# Values estimated by a neural network for materials that may not exist (not calculations)

UO₂Cl₂ in Pnma, no. 62 was studied in ML-r²SCAN, where its m_e* (DOS) equals 25 m0.